Surrogate-model predictions

PtGe(011)/monoclinic MoO<sub>2</sub>(100) by ML-estimated r2SCAN+rVV10 → work per unit area to separate the interface into two free surfaces 1.08 J m⁻²
FeRh(110)/B<sub>6</sub>As(10-11) by ML-estimated r2SCAN+rVV10 (remark: this method failed a lab check: work of separation) → work per unit area to separate the interface into two free surfaces 3.99 J m⁻²
YZn(110)/Zn<sub>3</sub>Mo<sub>2</sub>O<sub>9</sub>(001) by ML-estimated r2SCAN+rVV10 (remark: this method failed a lab check: work of separation) → work per unit area to separate the interface into two free surfaces 2.26 J m⁻²
Y(0001)–CaMoO<sub>4</sub>(112) (scheelite structure) interface by ML-estimated r2SCAN+rVV10 (remark: this method failed a lab check: a work of adhesion's change between two substrates) → reversible work per unit area to separate the interface into two free surfaces 2.96 J m⁻²
CoAl(110)–LiYF<sub>4</sub>(112) (scheelite structure) interface by ML-estimated r2SCAN+rVV10 (remark: this method failed a lab check: a work of adhesion's change between two substrates) → reversible work per unit area to separate the interface into two free surfaces 0.54 J m⁻²
Al(100)/RbAgO(110) by ML-estimated r2SCAN+rVV10 (remark: this method failed a lab check: work of separation) → work per unit area to separate the interface into two free surfaces 1.09 J m⁻²
Pd<sub>2</sub>Si(0001)/TaIr<sub>3</sub>(111) by ML-estimated r2SCAN+rVV10 → work per unit area to separate the interface into two free surfaces 4.02 J m⁻²
NdGa<sub>2</sub>(0001)/TiB<sub>2</sub>(10-12) by ML-estimated r2SCAN+rVV10 → work per unit area to separate the interface into two free surfaces 3.26 J m⁻²
Nb<sub>5</sub>Ge<sub>3</sub>(211)/Tb<sub>2</sub>O<sub>2</sub>Te(101) by ML-estimated r2SCAN+rVV10 (remark: this method failed a lab check: work of separation) → work per unit area to separate the interface into two free surfaces 1.65 J m⁻²
SiS<sub>2</sub>(010)/InGaN<sub>2</sub>(010) [wurtzite (10-10)] by ML-estimated r2SCAN+rVV10 → work per unit area to separate the interface into two free surfaces 0.39 J m⁻²
Ti<sub>3</sub>Al(10-10)/ZrIr<sub>3</sub>(111) by ML-estimated r2SCAN+rVV10 → work per unit area to separate the interface into two free surfaces 5.41 J m⁻²
P4/mbm Mo3B2(201) on Pm-3m PaIr3(100) by ML-estimated r2SCAN+rVV10 → work per unit area to separate the interface into two free surfaces 4.87 J m⁻²
SrPd<sub>5</sub>(0001)/CrBr<sub>3</sub>(0001) by ML-estimated r2SCAN+rVV10 (remark: this method failed a lab check: work of separation) → work per unit area to separate the interface into two free surfaces 0.75 J m⁻²
PdCu<sub>3</sub>(100)/Cu<sub>6</sub>Sn<sub>5</sub>(001) by ML-estimated r2SCAN+rVV10 → work per unit area to separate the interface into two free surfaces 2.67 J m⁻²
BaAgSb(0001)/Ca<sub>3</sub>VN<sub>3</sub>(010) by ML-estimated r2SCAN+rVV10 → work per unit area to separate the interface into two free surfaces 0.91 J m⁻²
Cu(111)–Si<sub>3</sub>N<sub>4</sub>(10−10) (β-silicon nitride structure) interface by ML-estimated r2SCAN+rVV10 (remark: this method failed its lab check) → reversible work per unit area to separate the interface into two free surfaces 2.07 J m⁻²
MoB(001)/IrGe<sub>4</sub>(10-10) by ML-estimated r2SCAN+rVV10 → work per unit area to separate the interface into two free surfaces 2.62 J m⁻²
Im-3m Nb(110) on P63mc InN(10-10) by ML-estimated r2SCAN+rVV10 (remark: this method failed a lab check: work of separation) → work per unit area to separate the interface into two free surfaces 3.23 J m⁻²
Co(0001) on VSi-ended V3Si(001) (A15 structure) by ML-estimated r2SCAN+rVV10 (remark: this method has passed no lab check, and failed one on pairs that react) → reversible work per unit area to separate the interface into two free surfaces 4.69 J m⁻²
FeSi(110)/BeF<sub>2</sub>(10-11) by ML-estimated r2SCAN+rVV10 → work per unit area to separate the interface into two free surfaces 0.59 J m⁻²
NiFe<sub>2</sub>O<sub>4</sub>(100) [spinel (110)]/Ba<sub>3</sub>As<sub>14</sub>(010) by ML-estimated r2SCAN+rVV10 → work per unit area to separate the interface into two free surfaces 1.03 J m⁻²
AuZn(110)/SrHg(110) by ML-estimated r2SCAN+rVV10 → work per unit area to separate the interface into two free surfaces 1.92 J m⁻²
NbSe<sub>2</sub>(0001)/VIr<sub>3</sub>(111) by ML-estimated r2SCAN+rVV10 → work per unit area to separate the interface into two free surfaces 1.82 J m⁻²
Hf<sub>5</sub>Al<sub>3</sub>N(10-11)/KBiS<sub>2</sub>(10-14) by ML-estimated r2SCAN+rVV10 (remark: this method failed a lab check: work of separation) → work per unit area to separate the interface into two free surfaces 2.28 J m⁻²
Nb(110)–TaB(101) (CrB structure) interface by ML-estimated r2SCAN+rVV10 (remark: this method has passed no lab check, and failed one on pairs that react) → reversible work per unit area to separate the interface into two free surfaces 4.57 J m⁻²
P6/mmm LaGa2(0001) on C2/c SrAl4O7(110) by ML-estimated r2SCAN+rVV10 (remark: this method failed a lab check: work of separation) → work per unit area to separate the interface into two free surfaces 1.86 J m⁻²
Ni<sub>3</sub>P(110)/AuSn(0001) by ML-estimated r2SCAN+rVV10 → work per unit area to separate the interface into two free surfaces 2.06 J m⁻²
Hf<sub>3</sub>Ge<sub>2</sub>(110)/CuAl(11-2) by ML-estimated r2SCAN+rVV10 → work per unit area to separate the interface into two free surfaces 3.41 J m⁻²
P6/mmm ScB2(10-11) on Pm-3m FeCo(110) by ML-estimated r2SCAN+rVV10 → work per unit area to separate the interface into two free surfaces 4.1 J m⁻²
CuZn(110) on InTaO4(010) (wolframite structure) by ML-estimated r2SCAN+rVV10 (remark: this method failed a lab check: a work of adhesion's change between two substrates) → reversible work per unit area to separate the interface into two free surfaces 1.43 J m⁻²
CoAl(100)/RbYS<sub>2</sub>(11-20) by ML-estimated r2SCAN+rVV10 (remark: this method failed a lab check: work of separation) → work per unit area to separate the interface into two free surfaces 1.88 J m⁻²
Ca(111) on KCl(001) (rock salt structure) by ML-estimated r2SCAN+rVV10 (remark: this method failed a lab check: a work of adhesion's change between two substrates) → reversible work per unit area to separate the interface into two free surfaces 0.22 J m⁻²